Calculated results with some random noise added

approximate HSE06 predicts that a complex of a Sc atom occupying a Hf site and a H interstitial in HfO2 (Pca21) has a complex binding energy with E_F at mid-gap of 0.2 eV. approximate HSE06 gives substitutional P on the Si sublattice in beta-Si3N4 (P63/m) a transition level above valence band (+1/-1) of 3.98 eV. approximate r2SCAN predicts that interstitial O in charge state 0 in BN (P63/mmc) (hexagonal) has a kinetic barrier to long-range diffusion (within the (0 0 1) plane) of 0.24 eV. approximate r2SCAN predicts that the Si interstitial carrying total charge +2 in BAs (zinc-blende) (remark: In r2SCAN a form with the displaced host atom further from the guest, or the host further rearranged, lies up to 0.8 eV below the lowest compact form) has an activation energy for migration (in all three dimensions) of 1.66 eV. approximate HSE06 gives Mg at a site normally held by Al as a nearest neighbour of interstitial H in rhombohedral LaAlO3 an energy of the 0/-2 transition above the valence band top of 5.07 eV. approximate r2SCAN gives Mo atom at an interstitial site with charge 0 in ZnTe (zinc-blende) (remark: The search reached its limit of time before it had tried every likely hop, so a lower path is likelier than usual; At the highest saddle the closed shell isn't the lowest electronic state; If the spin changes on the way, to 4 unpaired electrons, the barrier in r2SCAN could be as low as 0.58 eV; If the spin changes on the way, to 4 unpaired electrons, the barrier in HSE06 could be as low as 0.59 eV; If the spin changes on the way, to 2 unpaired electrons, the barrier in r2SCAN in the smaller cell could be as low as 1.16 eV) a migration barrier (in all three dimensions) of 1.59 eV. approximate r2SCAN gives Cu atom at an interstitial site, q = +2 in La2O3 (hexagonal, unpaired electrons: 1) (remark: The lowest form's or the saddle's largest moves, in the smaller cell and then in HSE06, add up to over 0.8 Å, so HSE06's value is less sure) a diffusion barrier (within the (0 0 1) plane) of 0.72 eV. approximate HSE06 predicts that N at an O site beside Li at a Mg site in rock-salt MgO has an energy gain upon Li_Mg(-1) + N_O(0) → Li_Mg–N_O(-1) of 0.32 eV. approximate HSE06 gives a nearest-neighbor pair of a Si atom occupying an Al site and C substituting for O in alpha-Al2O3 (R-3c) an energy lowering upon pairing, C_O(+2) + Si_Al(+1) → C_O–Si_Al(+3) of -0.09 eV. approximate HSE06 gives the Si-on-Sc substitution as a nearest neighbour of N substituting for O in bixbyite Sc2O3 a (0/-2) level measured from the valence band maximum of 5.06 eV. approximate HSE06 gives the -2 state of substitutional Sn on the Al sublattice diffusing with a Al vacancy in AlN (P63mc) (wurtzite) a rate-limiting migration barrier (within the (0 0 1) plane) of 2.63 eV. approximate r2SCAN predicts that interstitial B atoms in NiSi2 (fluorite-type) has a migration barrier (at least along [1 0 0]) of 0.01 eV.